Within an ML model of a dielectric-dependent hybrid+SOC, the junction between BaHf0.5Sn0.5O3 and K0.5Ag0.5NbO3, (001) orientation, at the in-plane lattice constant of KNbO3 (remark: this method failed a lab check) is found to have a valence band lineup (BaHf0.5Sn0.5O3 measured from K0.5Ag0.5NbO3) of -0.76 eV. Within an ML model of a dielectric-dependent hybrid+SOC, LaSc0.25Lu0.75O3/YSc0.5In0.5O3 on SrHf0.5Ge0.5O3(001) (remark: this method failed a lab check) is found to have a valence band lineup (LaSc0.25Lu0.75O3 measured from YSc0.5In0.5O3) of 0.52 eV. Within an ML model of a dielectric-dependent hybrid+SOC, the junction between SrSnO3 and Ba0.5Sr0.5TiO3, (001) orientation, at the in-plane lattice constant of LaScO3 (remark: this method failed a lab check) is found to have a valence band lineup (SrSnO3 measured from Ba0.5Sr0.5TiO3) of -0.99 eV. Within an ML model of a dielectric-dependent hybrid+SOC, BaTi0.5Ge0.5O3/Ba0.5Sr0.5GeO3 on PbZr0.25Ge0.75O3(001) (remark: this method failed a lab check) is found to have a valence band lineup (BaTi0.5Ge0.5O3 measured from Ba0.5Sr0.5GeO3) of -0.09 eV. Within an ML model of a dielectric-dependent hybrid+SOC, the junction between NaTa0.5Sb0.5O3 and LaAl0.25Y0.75O3, (001) orientation, at the in-plane lattice constant of PbHf0.75Sn0.25O3 (remark: this method failed a lab check) is found to have a valence band lineup (NaTa0.5Sb0.5O3 measured from LaAl0.25Y0.75O3) of -0.26 eV. Within an ML model of a dielectric-dependent hybrid+SOC, the junction between KTaO3 and LaAl0.25Sc0.75O3, (001) orientation, at the in-plane lattice constant of SmLuO3 (remark: this method failed a lab check) is found to have a valence band lineup (KTaO3 measured from LaAl0.25Sc0.75O3) of 0.05 eV. Within an ML model of a dielectric-dependent hybrid+SOC, the junction between SrZrO3 and Ba0.5Pb0.5ZrO3, (001) orientation, at the in-plane lattice constant of BiGa0.75In0.25O3 (remark: this method failed a lab check) is found to have a valence band lineup (SrZrO3 measured from Ba0.5Pb0.5ZrO3) of -1.09 eV. Within an ML model of a dielectric-dependent hybrid+SOC, the junction between BaZrO3 and Ba0.5Sr0.5HfO3, (001) orientation, at the in-plane lattice constant of KTaO3 (remark: this method failed a lab check) is found to have a valence band lineup (BaZrO3 measured from Ba0.5Sr0.5HfO3) of 0.07 eV. the junction between β-AlInO3 and β-Al0.5In0.25Ga1.25O3, (010) orientation, at the in-plane lattice constant of β-Al1.25Ga0.75O3 was studied in an ML model of a dielectric-dependent hybrid+SOC (remark: this method failed a lab check), where its valence band lineup (β-AlInO3 measured from β-Al0.5In0.25Ga1.25O3) equals -0.01 eV. Within an ML model of a dielectric-dependent hybrid+SOC, PbTiO3/SrHf0.75Sn0.25O3 on SrTiO3(001) (remark: this method failed a lab check) is found to have a valence band lineup (PbTiO3 measured from SrHf0.75Sn0.25O3) of 1.67 eV. SrZr0.25Hf0.75O3/Sr0.5Pb0.5HfO3 on KTa0.75Sb0.25O3(001) was studied in an ML model of a dielectric-dependent hybrid+SOC (remark: this method failed a lab check), where its valence band lineup (SrZr0.25Hf0.75O3 measured from Sr0.5Pb0.5HfO3) equals -1.19 eV. Ba0.5Sr0.5HfO3/Ba0.5Sr0.5Zr0.75Sn0.25O3 on LaSc0.5In0.5O3(001) was studied in an ML model of a dielectric-dependent hybrid+SOC (remark: this method failed a lab check), where its valence band lineup (Ba0.5Sr0.5HfO3 measured from Ba0.5Sr0.5Zr0.75Sn0.25O3) equals 0.06 eV. the junction between AgNbO3 and PbTiO3, (001) orientation, at the in-plane lattice constant of KNbO3 was studied in an ML model of a dielectric-dependent hybrid+SOC (remark: this method failed a lab check), where its valence band lineup (AgNbO3 measured from PbTiO3) equals -0.30 eV. Within an ML model of a dielectric-dependent hybrid+SOC, the junction between BaTiO3 and Ba0.5Ca0.5HfO3, (001) orientation, at the in-plane lattice constant of KTaO3 (remark: this method failed a lab check) is found to have a valence band lineup (BaTiO3 measured from Ba0.5Ca0.5HfO3) of 0.74 eV. the junction between SrZr0.5Ti0.5O3 and SrHfO3, (001) orientation, at the in-plane lattice constant of PrScO3 was studied in an ML model of a dielectric-dependent hybrid+SOC (remark: this method failed a lab check), where its valence band lineup (SrZr0.5Ti0.5O3 measured from SrHfO3) equals 0.36 eV. the junction between Ba0.5Pb0.5Hf0.5Ti0.5O3 and YLuO3, (001) orientation, at the in-plane lattice constant of SrZr0.5Hf0.5O3 was studied in an ML model of a dielectric-dependent hybrid+SOC (remark: this method failed a lab check), where its valence band lineup (Ba0.5Pb0.5Hf0.5Ti0.5O3 measured from YLuO3) equals 0.09 eV. Within an ML model of a dielectric-dependent hybrid+SOC, the junction between KTa0.5Nb0.5O3 and Sr0.5Pb0.5TiO3, (001) orientation, at the in-plane lattice constant of KNbO3 (remark: this method failed a lab check) is found to have a valence band lineup (KTa0.5Nb0.5O3 measured from Sr0.5Pb0.5TiO3) of -0.95 eV. AgNb0.5Sb0.5O3/AgNbO3 on NdGaO3(001) was studied in an ML model of a dielectric-dependent hybrid+SOC (remark: this method failed a lab check), where its valence band lineup (AgNb0.5Sb0.5O3 measured from AgNbO3) equals -0.46 eV. the junction between KTaO3 and PbHf0.25Ti0.75O3, (001) orientation, at the in-plane lattice constant of PbHfO3 was studied in an ML model of a dielectric-dependent hybrid+SOC (remark: this method failed a lab check), where its valence band lineup (KTaO3 measured from PbHf0.25Ti0.75O3) equals -0.73 eV. the junction between SrSnO3 and La0.5Bi0.5ScO3, (001) orientation, at the in-plane lattice constant of NaTa0.25Nb0.75O3 was studied in an ML model of a dielectric-dependent hybrid+SOC (remark: this method failed a lab check), where its valence band lineup (SrSnO3 measured from La0.5Bi0.5ScO3) equals -1.66 eV. the junction between AgNb0.75Sb0.25O3 and Sr0.5Pb0.5Hf0.5Ti0.5O3, (001) orientation, at the in-plane lattice constant of BaTiO3 was studied in an ML model of a dielectric-dependent hybrid+SOC (remark: this method failed a lab check), where its valence band lineup (AgNb0.75Sb0.25O3 measured from Sr0.5Pb0.5Hf0.5Ti0.5O3) equals -0.43 eV. the junction between La0.5Y0.5LuO3 and Sr0.5Pb0.5Hf0.75Ti0.25O3, (001) orientation, at the in-plane lattice constant of PbZr0.75Ti0.25O3 was studied in an ML model of a dielectric-dependent hybrid+SOC (remark: this method failed a lab check), where its valence band lineup (La0.5Y0.5LuO3 measured from Sr0.5Pb0.5Hf0.75Ti0.25O3) equals -0.27 eV. the junction between Ba0.5Pb0.5SnO3 and Sr0.5Pb0.5SnO3, (001) orientation, at the in-plane lattice constant of PbSnO3 was studied in an ML model of a dielectric-dependent hybrid+SOC (remark: this method failed a lab check), where its valence band lineup (Ba0.5Pb0.5SnO3 measured from Sr0.5Pb0.5SnO3) equals -0.39 eV. the junction between SrHf0.5Ge0.5O3 and SrSnO3, (001) orientation, at the in-plane lattice constant of Ca0.5Pb0.5HfO3 was studied in an ML model of a dielectric-dependent hybrid+SOC (remark: this method failed a lab check), where its valence band lineup (SrHf0.5Ge0.5O3 measured from SrSnO3) equals 0.31 eV.